Machine-learning estimates, not calculations

Calculations on the tetragonal Zr$_{2}$Si(211)/hexagonal NbN(10-10) interface with estimated r2SCAN+rVV10 yield a work per unit area to separate the interface into two free surfaces of 3.34 J m-2.
Calculations on the α-Ta(110)/tetragonal Cs$_{2}$HgO$_{2}$(110) interface with estimated r2SCAN+rVV10 (remark: this method failed a lab check: work of separation) yield a work per unit area to separate the interface into two free surfaces of 2.58 J m-2.